GaAs0.9375P0.0625/GaAs0.8125Sb0.1875 on GaP0.6875Sb0.3125(001); ML-HSE06 + spin-orbit coupling (remark: this method failed a lab check); ΔEv (first layer relative to the second layer): -0.32 eV